## scandium tantalum oxide (ScTa3O6) (P6_322, hexagonal), (11-21) surface
ML-r2SCAN+rVV10 results
ionisation energy: 3.90 eV

## Fd-3m C(100) on P4/mmm FePt(100), fit 3
ML-r2SCAN+rVV10 results
remark: this method failed a lab check
work of separation: 4.73 J m⁻²

## titanium vanadium boride (TiVB2) (Amm2, orthorhombic)
ML-r2SCAN results
bulk resistivity at room temperature: 14.1 uOhm cm

## Si–a-Be2La2O5 interface
ML-r2SCAN with hybrid band edges results
remark: a learned potential made the glass; this method failed a lab check
conduction band offset (insulator relative to the semiconductor): 2.14 eV

## V2Ga5/diamond (001) metal-semiconductor junction
ML-r2SCAN with HSE06 band edges results
remark: this method failed a lab check
n-type Schottky barrier height: 4.16 eV

## Nb-V-W compound Nb16VW (Pbcn, orthorhombic)
ML-r2SCAN results
αV/3 at 300 K: 7.1 ×10⁻⁶ K⁻¹

## sodium calcium tin phosphide (Na2Ca3SnP6) (P1, triclinic)
ML-HSEsol results
remark: without LO-TO splitting
highest optical phonon frequency at Γ: 432 cm-1

## amorphous Ni75Zr25 oxynitride with 55% N
ML-r2SCAN+rVV10 results
remark: a learned potential made the glass
elastic modulus: 122 GPa

## Au2B2S3Se (C2, monoclinic), migration of the B vacancy, ion charge: 2, path: the easiest
ML-HSE06 on a learned potential's paths results
migration barrier: 1.49 eV

## Rb2AsP3H2O12 (C2)
ML-r2SCAN results
electron effective mass: 0.87 m0

## sodium thallium fluoride (Na5TlF8) (Immm, orthorhombic)
ML-r2SCAN+rVV10 results
electron effective mass: 0.89 m0

## Sc2Pt/ZnO (0001) metal-semiconductor junction
ML-r2SCAN with HSE06 band edges results
remark: this method failed a lab check
n-type Schottky barrier height: -0.40 eV

## CdCl2F2Na2 (P-6, hexagonal)
ML-r2SCAN+rVV10 results
ΔHf: -2.35 eV/atom

## Al2SSi (I-42d, tetragonal)
ML-r2SCAN results
high-frequency dielectric constant: 8.6

## Cd3Cu2S2Se4Zn (Cc, monoclinic)
ML-r2SCAN+rVV10 results
estimated E_gap: 0.00 eV

## bismuth gallium tin oxide (BiGaSnO5) (P2_1/c, monoclinic), temp. 300 K
ML-r2SCAN results
phonon thermal conductivity of the isotopically pure crystal: 4.5 W/(m K)

## Sr2In2S5 (P-3m1), (0001) surface
ML-r2SCAN+rVV10 results
E_surf: 0.13 J m⁻²

## C8H18BiNO2SAg (P-1, triclinic)
ML-r2SCAN+rVV10 results
ΔHf: -0.22 eV/atom

## Fr2TcI6 (Fm-3m)
ML-r2SCAN+U+rVV10 results
modulus of rigidity (G): 6.9 GPa

## dysprosium titanium oxide (Dy2Ti2O7) (Fd-3m, cubic), temperature: 300
ML-r2SCAN results
Tr(κL)/3 of the isotopically pure material at 300 K (BTE, r2SCAN functional): 1.69 W/(m K)

## HfSi (001)/ScF3 (110) interface
ML-r2SCAN+rVV10 with HSE06 band edges results
remark: this method failed a lab check
n-type Schottky barrier height: 1.74 eV

## indium gallium aluminum antimonide (InGaAlSb3) (Imm2, orthorhombic), v(Al), in the growth limit that most favours this defect
ML-r2SCAN+rVV10 with HSE06 band edges results
remark: further charges may be stable
formation energy with the Fermi level at midgap: 1.76 eV

## La-Cu-Zn compound La2CuZn3 (Fmmm, orthorhombic), Zn/Cu site exchange, charge: 0
ML-r2SCAN results
formation energy of a close antisite pair: 0.01 eV

## Gd2MgO9S2 (C2/c, monoclinic), v(O)^×, at the O-rich extreme
ML-r2SCAN+U results
E_f: 3.50 eV